Formula & Symmetry & Method & RI at 589 nm (along c) \\
\hline
triclinic CFNSeSn & No. 2 & ML-r²SCAN+rVV10 shifted to the HSE06 gap & 2.28 \\